Task: estimate the ML model of a dielectric-dependent hybrid + SOC result for NiHfO3/CaHfO3 on BaSn0.5Ti0.5O3(001) (remark: this method failed a lab check).
Answer: valence band offset E_v(NiHfO3) − E_v(CaHfO3) 0.56 eV

Task: estimate the ML-r²SCAN+rVV10 result for TiAlNS2 [P-3m1].
Answer: predicted E_g 0.08 eV